The numbers that follow are not calculations or measurements: all are machine-learned estimates of what the specified method would give. Some random noise has been added.

Entry for Ce(111) bonded to Sr-ended SrHfO3(101) (orthorhombic perovskite structure) with O at an areal density of 12.1 nm^-2 in between (remark: this method failed a lab check: a work of adhesion's change between two substrates): ML-predicted r2SCAN+rVV10 interfacial work of separation (both surfaces relaxed, impurity retained by the one that binds it more strongly) = about 1.4 J/m².
[ML-predicted HSE06] The total binding energy (fully separated minus clustered, neutral charge states throughout) for a cluster of one Ga and one In substituted next to a vacancy in Ge (Fd-3m) is 1.5 eV.
If you need the bulk-to-interface segregation energy for one Cl atom in an interstitial position at the boundary between Si(001) and a film of Y2C (remark: an idealized interface), ML-predicted r2SCAN gives -7.1 eV.
Modelling an interstitial Zn atom added to a monovacancy with three Bi substituted in its first shell in Si with ML-predicted HSE06, one finds that the trapping energy (energy released when the neutral cluster binds one more neutral interstitial) is about 2.5 eV.
Note on zinc-blende ZnS containing a single Se atom replacing S and an interstitial vanadium atom as nearest neighbours: pair stabilization energy (energy saved by combining two neutral defects into a neutral complex) with ML-predicted HSE06 is about 0.83 eV.
The ML-predicted r2SCAN+rVV10 relaxed work of adhesion for Bi(0001) on V-ended aluminium diboride-type VB2(0001) with a sheet density of 1.2e15 S atoms per cm² trapped beneath the film (remark: this method has passed no lab check, and failed one on pairs that react) is 0.4 J/m².
